{"formula": "FeSi2NiSn8", "sg": "P4/mcc", "xc": "ML-r²SCAN", "bulk modulus K [GPa]": 70}
{"formula": "Ti4Rb2O9", "sg": "P-3c1", "xc": "ML-r²SCAN", "bulk modulus K [GPa]": 84}